# Surrogate-model predictions for real and hypothetical materials (not first-principles results)

CuFe5V4 (space group P4/mmm) was studied in ML-DFT (r2SCAN), where its rms Fermi velocity ⟨v_F²⟩^(1/2) equals 2.60 ×10⁵ m/s. Within ML-DFT (r2SCAN), GdKO2 (space group R-3m) (at 300 K) is found to have a phonon thermal diffusivity of 3.39 mm²/s. Ca2Se3Sr (space group P-3m1) was studied in ML-r2SCAN+rVV10 shifted to the HSE06 gap, where its predicted absorption onset energy minus bandgap equals 0.805 eV. Within ML-DFT (r2SCAN), La8Co17Si12Ge2 (space group P4/mbm) is found to have a B/G ratio of 1.64. BaRu2P2 (space group I4/mmm) was studied in ML-DFT (r2SCAN), where its B/G ratio equals 1.78. Bi3S21Se10Sn2Tl3 (space group P21/c) was studied in ML-DFT (r2SCAN), where its valence-band separation Ev1 − Ev2 equals 0.003 eV. amorphous nickel-silicon (59 at.% Ni and 41 at.% Si, ρ = 2.632 g/cm³) was studied in ML-r2SCAN+rVV10 (remark: a learned potential made the glass; the potential biases the coordination), where its mean coordination equals 8.1. Within ML-DFT (r2SCAN), Ag3La3Ni4Pd6 (space group Cmme) is found to have a DOS(EF) of 0.494 per eV per atom. Within ML-r2SCAN+rVV10, Br3Cs2F2NbO (space group R32) is found to have a mh* (ab plane) of 4.2 m_0. Within ML-DFT (r2SCAN), H8IrLa10Rh5 (space group Pm) is found to have an electronic DOS g(EF) of 0.410 per eV per atom. Cu4Ga3MgSn4 (space group C2) was studied in ML-DFT (r2SCAN), where its Debye temp. equals 274 K. Cs2I5PaS (space group I4mm) was studied in ML-r2SCAN+rVV10, where its mh* (ab plane) equals 1.64 m_0. Within ML-r2SCAN+rVV10, CdLi2Se4Si (space group I-42m) is found to have a formation enthalpy with spin-orbit coupling of -0.96 eV/atom. BaInSn (space group Imm2) was studied in ML-DFT (r2SCAN), where its Young's modulus E equals 51 GPa. Within ML-DFT (r2SCAN), Ge6In9Mo13V3 (space group Cccm) is found to have an optical absorption per unit volume of a small spherical particle in water between 400 and 700 nm of 9.4 μm²/μm³. Within ML-hybrid DFT (HSE06), a (111)-oriented surface of spinel CdS4Tm2 (from the bulk band edges) (remark: 4f levels left out) is found to have an E_vac − E_CBM of 3.21 eV. O4Pb3 (space group P21/c) was studied in ML-r2SCAN+rVV10, where its phonon contribution to the Helmholtz free energy (T = 298 K) equals -4 meV/atom. Within ML-DFT (r2SCAN), CoMg2Rh4Sb3 (space group P-4m2) is found to have a maximum ρλ over the transport axes of 35.9 ×10⁻¹⁶ Ω m². C34H22N6O14Zn4 (space group P-1) was studied in ML-DFT (r2SCAN), where its bandgap (r2SCAN, SOC not included) equals 3.09 eV. Within ML-r2SCAN+rVV10, Mg-terminated MgB2(0001) (aluminium diboride structure) covered by Al(001) (remark: this method failed a lab check) is found to have a θc of 46 °. CaF6Fr2Zn (space group Fm-3m) was studied in ML-r2SCAN+U shifted to the HSE06 gap, where its optical absorption edge at 10 μm⁻¹ (direct transitions only) equals 8.81 eV. Within ML-DFT (r2SCAN), CaRh4Sn4Sr2 (space group C2/m) is found to have an optical reflectivity R at 450 nm of 45.7 %. the cubic ZrIr3(110)/cubic TiW(111) [bcc (111)] interface, fit 2 was studied in ML-r2SCAN+rVV10, where its shortest interatomic distance across the interface equals 2.48 Å. Bi4Ca3Ti2 (space group C2) was studied in ML-r2SCAN+rVV10 shifted to the HSE06 gap, where its RI (long-wavelength limit) equals 4.06.